Surrogate-model predictions

According to ML-r2SCAN meta-GGA, La9MgIn2 in P4/mmm has an intensity reflection coefficient at 650 nm of 69.2 %.
At the ML-r2SCAN meta-GGA level, Sr2HfTaN4 in P2/m, monoclinic shows an intensity reflection coefficient at 650 nm of 9.8 %.
At the ML-r2SCAN meta-GGA level, In2Zn16Al in R3m shows an intensity reflection coefficient at 650 nm of 83.4 %.
At the ML-r2SCAN meta-GGA level, WCuP2 in C2, monoclinic shows an intensity reflection coefficient at 650 nm of 46.8 %.
According to ML-r2SCAN meta-GGA, Mn3Ni4Cu2 in P-3m1, trigonal has an intensity reflection coefficient at 650 nm of 57.4 %.
According to ML-r2SCAN meta-GGA, Y2RuCuC in P4/mmm, tetragonal has an intensity reflection coefficient at 650 nm of 49.6 %.
At the ML-r2SCAN meta-GGA level, Hf3MnAl3CuPd12 in P-62m, hexagonal shows an intensity reflection coefficient at 650 nm of 51.3 %.
At the ML-r2SCAN meta-GGA level, La6Ir2Au in P63mc, hexagonal shows an intensity reflection coefficient at 650 nm of 65.0 %.
At the ML-r2SCAN meta-GGA level, La5NbCo7PdRh in Pmmm, orthorhombic shows an intensity reflection coefficient at 650 nm of 57.1 %.
According to ML-r2SCAN meta-GGA, Ba2Rh3Ga in R-3m has an intensity reflection coefficient at 650 nm of 54.6 %.
According to ML-r2SCAN meta-GGA, CoGe3 in I41/acd has an intensity reflection coefficient at 650 nm of 57.2 %.
According to ML-r2SCAN meta-GGA, F2Pd4InGe3 in P-4m2, tetragonal has an intensity reflection coefficient at 650 nm of 57.0 %.
At the ML-r2SCAN meta-GGA level, Au3Si2Be in Cmc21, orthorhombic shows an intensity reflection coefficient at 650 nm of 51.8 %.
At the ML-r2SCAN meta-GGA level, YPd4Cu2 in I4/mmm, tetragonal shows an intensity reflection coefficient at 650 nm of 56.3 %.
According to ML-r2SCAN meta-GGA, TaRh5Zn4 in P4/mmm has an intensity reflection coefficient at 650 nm of 52.3 %.
At the ML-r²SCAN+rVV10 level, Sr6AgAs8Pd4 in P-6m2 shows an intensity reflection coefficient at 650 nm of 37.0 %.
According to ML-r2SCAN meta-GGA, Y5MgAu2 in Pbam, orthorhombic has an intensity reflection coefficient at 650 nm of 55.8 %.
At the ML-r2SCAN meta-GGA level, AgGa7 in Fm-3m, cubic shows an intensity reflection coefficient at 650 nm of 90.7 %.
According to ML-r2SCAN meta-GGA, La4RhAg in F-43m has an intensity reflection coefficient at 650 nm of 64.8 %.
At the ML-r²SCAN+rVV10 level, Y4Mn3Bi8 in P-4m2, tetragonal shows an intensity reflection coefficient at 650 nm of 48.0 %.
According to ML-r2SCAN meta-GGA, Pt5Zr4Ru in Pmmn, orthorhombic has an intensity reflection coefficient at 650 nm of 54.3 %.
At the ML-r2SCAN meta-GGA level, ordered PdIn0.75Al0.25 in P4/mmm, tetragonal shows an intensity reflection coefficient at 650 nm of 58.4 %.
According to ML-r2SCAN meta-GGA, ZrAu3 in Pmmn, orthorhombic has an intensity reflection coefficient at 650 nm of 52.0 %.
According to ML-r2SCAN meta-GGA, Lu3InCo9Ni2Mo in P-1, triclinic has an intensity reflection coefficient at 650 nm of 61.6 %.